ML-r2SCAN+rVV10 gives antiperovskite Sr3BiN(110)/tetragonal BaTiO3(100), coincidence cell 2 (remark: this method failed a lab check) a work of separation (WoS) of 1.6 J/m^2.
ML-r²SCAN predicts that Li1 O2 Y1 in Pna2_1 has an εs of 10.
ML-r2SCAN with HSE06's shift gives a-Si0.85Ge0.15O0.301N1.133 (remark: a learned potential made the glass; this method failed a lab check) a predicted optical band gap (Tauc) of 4.3 eV.
ML-r²SCAN gives Ga1 Ir1 Lu6 O14 Y1 in P2/c a modulus of rigidity (G) of 68 GPa.
an ML model of the study of adsorption in HSE06+D4 (starting from r2SCAN+rVV10's structures) predicts that the (001) Hf1 In2 Y1 surface in Amm2 has an energy of adsorption of COOH from the D4-corrected HSE06 hybrid functional of -2.3 eV.
ML-r2SCAN with HSE06 band edges predicts that CaGe2 on 3C-SiC(001) (remark: this method failed a lab check) has a barrier height ΦBn of 0.4 eV.
ML-r2SCAN with HSE06 band edges gives a Vac_P center in Ag1 O9 P3 in C222_1 (in the growth that favours it most) (remark: further charges may be stable) a formation energy with the Fermi level at midgap of 5.2 eV.
ML-HSE06 predicts that O8 Sn2 Te3 in R-3m has a predicted Eg of 3.0 eV.
ML-r2SCAN with HSE06's shift gives a-(TiO2)0.81(Al2O3)0.161(P2O5)0.03 (remark: a learned potential made the glass; this method failed a lab check) a predicted optical band gap (Tauc) of 4.1 eV.
ML-r2SCAN+rVV10 gives a-In2O3–ZnO–SnO2 (37 mol% In2O3, 53.4 mol% ZnO, 9.6 mol% SnO2) (remark: a learned potential made the glass) a modulus of elasticity of 106 GPa.
ML-HSE06 predicts that a Se_Br center in C20H19Br in Pc (remark: further charges may be stable) has a (0/−) level relative to the valence band maximum of 2.5 eV.
ML-r2SCAN with HSE06's shift predicts that a-(ZnO)0.81(HfO2)0.19 (remark: a learned potential made the glass; this method failed a lab check) has a predicted optical band gap (Tauc) of 2.9 eV.
ML-r²SCAN predicts that the (010) Ag1 Sb1 Se1 surface in Pnma has a work function Φ of 4.9 eV.
ML-r²SCAN gives La3 O6 Y1 in Ia-3 (remark: without LO-TO splitting) a highest Γ-point phonon frequency of 532 cm^-1.
ML-r²SCAN gives the (001) tetragonal tungstic oxide surface in P4/nmm (from the bulk band edges) an ionization potential (IP) of 7.9 eV.
ML-r²SCAN predicts that As3 Ca3 Hf1 In2 Ti2 Zr1 in P4/mmm has a bulk modulus B0 of 70 GPa.
ML-r2SCAN with HSE06 band edges gives LaS on Ge(110) (remark: this method failed a lab check) a barrier height ΦBn of 0.7 eV.
ML-r²SCAN gives the (110) Mg1 Pt1 Te1 surface in F-43m a work function Φ of 4.0 eV.
ML-r2SCAN+rVV10 gives a Fe(110) contact to GaSe monolayer a work of separation without relaxation of 1.1 J/m^2.
ML-r²SCAN predicts that La1 Li1 N4 Zr2 in Cmcm has a modulus of rigidity (G) of 104 GPa.
ML-HSE06+SOC predicts that the In0.875Ga0.125As/GaAs0.8125Sb0.1875 heterojunction on a (001) InP substrate (remark: this method failed a lab check) has a VBM of the first layer relative to the second layer of -0.2 eV.
ML-r2SCAN with HSE06 band edges gives interstitial Cu in YF3 in P63/m (in the growth that favours it most) (remark: further charges may be stable) a formation energy with the Fermi level at midgap of 1.5 eV.
ML-r2SCAN+U gives Co1 O5 Sr1 Tc1 in P2_1/c a modulus of rigidity (G) of 37 GPa.
ML-r2SCAN+rVV10 gives cubic MnS(100)/hexagonal Dy(0001), coincidence cell 2 (remark: this method failed a lab check) a work of separation (WoS) of 2.2 J/m^2.
ML-r²SCAN predicts that La8Al3Ir3Pt3Rh6 in P-4m2 has a modulus of rigidity (G) of 36 GPa.
ML-r2SCAN+rVV10 gives an Os(10-10) contact to GaSe monolayer a work of separation without relaxation of 1.2 J/m^2.
ML-r2SCAN+rVV10 predicts that a dilute Nb solute in elemental antimony in R-3m has a solution energy referenced to the solute's elemental chemical potential of 1.6 eV.
ML-r2SCAN+rVV10 predicts that Ba6 Rh9 Ru1 Sb8 Sc1 Sn1 in P4mm has an E_f of -0.8 eV per atom.
ML-r2SCAN with HSE06 band edges predicts that a Se_Y center in Pt2 Se12 Sr1 Y6 in P1 (remark: further charges may be stable) has a (0/−) level relative to the valence band maximum of 0.7 eV.
ML-r²SCAN gives B4 Ge1 Nb4 in Immm an E_f of -0.7 eV per atom.
ML-r2SCAN+rVV10 gives Cs5P7WSe19 in P21 (remark: without LO-TO splitting) a highest Γ-point phonon frequency of 538 cm^-1.
ML-r2SCAN+rVV10 with HSE06 band edges predicts that the Li2O(111)/Al(001) interface has a barrier height ΦBn of 5.0 eV.